compound, theory, remark, result
"cubic AlAs(110)/tetragonal SrWO₄(112) interface, fit 2", ML-r2SCAN+rVV10, this method failed a lab check, work of separation 0.96 J m-2
cubic TaC(100) on a tetragonal BAsO₄(100) substrate, ML-r2SCAN+rVV10 with HSE06 band edges, this method failed a lab check, n-SBH 1.08 eV